Within ML-r2SCAN+rVV10, P-3m1 Sc2C(0001) with a Pm-3m LaMg(111) overlayer (remark: this method failed a lab check) is found to have a work of separation of 1.82 J/m².
I4/m CsAgO(110) with a P42/mnm FeGa3(111) overlayer was studied in ML-r2SCAN+rVV10 (remark: this method failed a lab check), where its work of separation equals 0.97 J/m².
Within ML-r2SCAN+rVV10, Pm-3m ZrRu(100) on P63mc PbI2(0001) [4H polytype] (remark: this method failed a lab check) is found to have a work of separation of 1.29 J/m².
P213 RuSi(110) with a P-6m2 MoP(0001) overlayer, coincidence cell 2 was studied in ML-r2SCAN+rVV10 (remark: this method failed a lab check), where its work of separation equals 4.87 J/m².
Pnma PtSi(101) on P63/mmc Nb4AlC3(0001) was studied in ML-r2SCAN+rVV10 (remark: this method failed a lab check), where its work of separation equals 4.12 J/m².
Cc Cu2GeS3(010) with a P-3m1 CaMg2Sb2(10-11) overlayer was studied in ML-r2SCAN+rVV10 (remark: this method failed a lab check), where its work of separation equals 0.68 J/m².
Within ML-r2SCAN+rVV10, Cmcm TlI(010) on P63/mmc InGaO3(10-12) (remark: this method failed a lab check) is found to have a work of separation of 0.53 J/m².
Within ML-r2SCAN+rVV10, Im-3m W(110) with a Pm-3m YPd3(110) overlayer (remark: this method failed a lab check) is found to have a work of separation of 4.28 J/m².